At the ML-r2SCAN+rVV10, against HSE06's band edges level, a F interstitial (Fᵢ) in Sb₁₆Se₂₁S₃ (space group P1̄) shows a distance of the deepest charge transition level from the closer band edge of 0.40 eV.

At the ML-r2SCAN, against HSE06's band edges level, a P interstitial (Pᵢ) in ZrSi₂O₆ (space group C2/c) shows a distance of the deepest charge transition level from the closer band edge of 3.6 eV.

According to ML-r2SCAN+rVV10, against HSE06's band edges, As incorporated on the Se sublattice (As_Se) in Sr₃GeSe₄ (space group I4̄3m) has a distance of the deepest charge transition level from the closer band edge of 0.9 eV.

According to ML-r2SCAN, against HSE06's band edges, a F interstitial (Fᵢ) in kesterite Cu₂ZnSiTe₄ has a distance of the deepest charge transition level from the closer band edge of 0.25 eV.

According to ML-r2SCAN+rVV10, against HSE06's band edges, Pb incorporated on the Te sublattice (Pb_Te) in zinc mercury telluride ZnHgTe₂ (space group Pna2₁) has a distance of the deepest charge transition level from the closer band edge of 0.45 eV.

At the ML-r2SCAN, against HSE06's band edges level, interstitial Na in Y3GaO6 (space group Cmc21) shows a distance of the deepest charge transition level from the closer band edge of 0.9 eV.

According to ML-r2SCAN, against HSE06's band edges, interstitial Fe in InP (space group F-43m) has a distance of the deepest charge transition level from the closer band edge of 0.38 eV.

At the ML-r2SCAN, against HSE06's band edges level, Ni incorporated on the Si sublattice (Ni_Si) in CaSiSb₂ (space group P4₁2₁2) shows a distance of the deepest charge transition level from the closer band edge of 0.31 eV.

At the ML-r2SCAN+rVV10, against HSE06's band edges level, K incorporated on the Ba sublattice (K_Ba) in Ba-Y-Bi compound Ba₃YBi₃ (space group Cmce) shows a distance of the deepest charge transition level from the closer band edge of 0.20 eV.

At the ML-r2SCAN, against HSE06's band edges level, a F interstitial (Fᵢ) in Sn₃GeO₈ (space group Immm) shows a distance of the deepest charge transition level from the closer band edge of 1.0 eV.

According to ML-r2SCAN+rVV10, against HSE06's band edges, Ge incorporated on the Te sublattice (Ge_Te) in In₂TeSe₄ (space group I4/m) has a distance of the deepest charge transition level from the closer band edge of 0.9 eV.

According to ML-r2SCAN, against HSE06's band edges, Mo incorporated on the vanadium sublattice (Mo_V) in Ba₂V₂O₇ (barium divanadate) (space group P1̄) has a distance of the deepest charge transition level from the closer band edge of 1.3 eV.

According to ML-r2SCAN, against HSE06's band edges, K incorporated on the Be sublattice (K_Be) in BeMgSi₂As₄ (space group I4̄) has a distance of the deepest charge transition level from the closer band edge of 0.6 eV.

At the ML-r2SCAN+rVV10, against HSE06's band edges level, Sb on S's site in NaNdS2 (space group R-3m) (remark: 4f levels left out) shows a distance of the deepest charge transition level from the closer band edge of 1.5 eV.

At the ML-r2SCAN, against HSE06's band edges level, In incorporated on the Ge sublattice (In_Ge) in GeSiS₄ (space group I4̄) shows a distance of the deepest charge transition level from the closer band edge of 0.8 eV.

According to ML-r2SCAN, against HSE06's band edges, Ta incorporated on the Ti sublattice (Ta_Ti) in BaTi₅O₁₁ (barium pentatitanate) (space group P2₁/c) has a distance of the deepest charge transition level from the closer band edge of 0.5 eV.

According to ML-r2SCAN, against HSE06's band edges, vanadium incorporated on the Ta sublattice in lithium tantalum niobium oxide Li₂TaNbO₆ (space group R3) has a distance of the deepest charge transition level from the closer band edge of 1.8 eV.

At the ML-r2SCAN+rVV10, against HSE06's band edges level, a Rh interstitial (Rhᵢ) in SiS₂ (silicon(IV) sulfide) (space group P3̄m1) shows a distance of the deepest charge transition level from the closer band edge of 0.9 eV.

At the ML-r2SCAN+rVV10, against HSE06's band edges level, C on Te's site in ScSb3Te6 (space group R-3m) shows a distance of the deepest charge transition level from the closer band edge of 0.28 eV.

According to ML-r2SCAN+rVV10, against HSE06's band edges, interstitial H in In4SnSe4 (space group I-4) has a distance of the deepest charge transition level from the closer band edge of 0.25 eV.

At the ML-r2SCAN+rVV10, against HSE06's band edges level, As incorporated on the Se sublattice (As_Se) in sodium dysprosium selenide NaDySe₂ (space group R3̄m) (remark: 4f levels left out) shows a distance of the deepest charge transition level from the closer band edge of 0.9 eV.

At the ML-r2SCAN+rVV10, against HSE06's band edges level, interstitial Zn in N3SO2F (space group P212121) shows a distance of the deepest charge transition level from the closer band edge of 2.5 eV.

At the ML-r2SCAN+rVV10, against HSE06's band edges level, Ni incorporated on the Zr sublattice (Ni_Zr) in zirconium tin selenide ZrSnSe₃ (space group R3̄) shows a distance of the deepest charge transition level from the closer band edge of 0.23 eV.

At the ML-r2SCAN, against HSE06's band edges level, a Nb self-interstitial (Nbᵢ) in Y₂Nb₂SnS₄O₄ (space group P2₁) shows a distance of the deepest charge transition level from the closer band edge of 0.6 eV.

At the ML-r2SCAN, against HSE06's band edges level, a H interstitial (Hᵢ) in MgMo₂O₇ (magnesium dimolybdate) (space group P2₁/c) shows a distance of the deepest charge transition level from the closer band edge of 1.5 eV.

According to ML-r2SCAN+rVV10, against HSE06's band edges, a H interstitial (Hᵢ) in BaBrCl (barium chlorobromide) (space group Pnma) has a distance of the deepest charge transition level from the closer band edge of 2.5 eV.

According to ML-r2SCAN, against HSE06's band edges, a H interstitial (Hᵢ) in praseodymium titanium oxide Pr₂Ti₃O₉ (space group P3̄c1) (remark: 4f levels left out) has a distance of the deepest charge transition level from the closer band edge of 0.43 eV.

According to ML-r2SCAN, against HSE06's band edges, Mn on Fe's site in Fe2O3 (space group C2/m) has a distance of the deepest charge transition level from the closer band edge of 1.3 eV.

At the ML-r2SCAN+rVV10, against HSE06's band edges level, a Li interstitial (Liᵢ) in HgS (mercury(II) sulfide) (space group P3₂21) shows a distance of the deepest charge transition level from the closer band edge of 0.30 eV.

According to ML-r2SCAN+rVV10, against HSE06's band edges, an Au interstitial (Auᵢ) in Bi₄P₂S₃ (space group P3̄m1) has a distance of the deepest charge transition level from the closer band edge of 0.14 eV.

At the ML-r2SCAN, against HSE06's band edges level, As incorporated on the Se sublattice (As_Se) in Cu₃PSe₂Te₂ (space group Pmn2₁) shows a distance of the deepest charge transition level from the closer band edge of 0.19 eV.

At the ML-r2SCAN+rVV10, against HSE06's band edges level, As incorporated on the Te sublattice (As_Te) in Li₂CdSiTe₃Se (space group P2₁/c) shows a distance of the deepest charge transition level from the closer band edge of 0.9 eV.